Approximate values: calculated results with some random noise added.

In this work, the average segregation energy per defect for a Σ27(115) CSL boundary in cobalt with B substituted for the tightly packed Co atom at the approximate r²SCAN level is about -1.81 eV.
Going by approximate LDA (Quantum ESPRESSO, on a learned potential's structure, mesh ang: 32), the average segregation energy per defect for a Σ3(111) grain boundary in Ir with S for its roomy atom, in a 3-fold cell should be -0.03 eV.
In the case of the Σ7(123) GB of Ir co-doped with P (interstitial position 2) and C (interstitial position 3), the average segregation energy per defect from approximate r²SCAN is about -1.83 eV.
In approximate r2SCAN (Ansatz, relaxing), the average segregation energy per defect associated with a Σ11(113) grain boundary in Cu with C in hole 1, in a 2-fold cell is -0.7 eV.
For reference, the approximate r2SCAN (VASP, on a learned potential's structure, coarse mesh) average segregation energy per defect for the Cu Σ9(221) GB with S substituted at the large-volume site in a 2× supercell is -0.5 eV.
With approximate LDA (VASP, on a learned potential's structure), the average segregation energy per defect for the O-decorated Σ3(111) GB in Cu (interstitial position 2) is about 0.04 eV.
For a system consisting of a (11-24) grain boundary in Ru with S in hole 2, the approximate r²SCAN average segregation energy per defect is -2.14 eV.
At the approximate LDA (Quantum ESPRESSO, on a learned potential's structure) level, the average segregation energy per defect for a Σ11(113) grain boundary in Ir with H in hole 1 and H in hole 2 and Si for its roomy atom and Si for its tight atom, in a 2-fold cell is -0.54 eV.
Checked the approximate r2SCAN (VASP, on a learned potential's structure, coarse mesh) average segregation energy per defect for a Ru (11-21) GB whose interstitial sites 1 and 3 are occupied by O and C solutes respectively and got -0.16 eV.
The approximate r²SCAN value of the average segregation energy per defect for a Σ27(552) grain boundary in W, second form, with F for its roomy atom is -1.54 eV.
The approximate r²SCAN number for the average segregation energy per defect of the Co Σ3(111) CSL boundary with N solute in interstitial void no. 1 (2-fold simulation cell) is about -0.36 eV.
Q: What is the approximate r²SCAN average segregation energy per defect for a (11-23) grain boundary in Ru with S at interstitial site 2 and a vacancy at the expanded site? A: about -3.20 eV.
The table lists the approximate r2SCAN (VASP, on a learned potential's structure, cutoff ev: 450, grain ang: 16, mesh ang: 32, relaxed ang: 11, semicore: True) average segregation energy per defect for a Σ3(111) molybdenum grain boundary containing a compressed-site vacancy as -2.6 eV.
Note on a Σ11(113) grain boundary in Rh with B in hole 1 and B in hole 2: average segregation energy per defect with approximate r²SCAN is about -0.2 eV.
If you need the average segregation energy per defect for the W Σ3(111) GB, configuration 2, with a tight-site vacancy, approximate r2SCAN (Ansatz, on a learned potential's structure, mesh ang: 32) gives -3.9 eV.
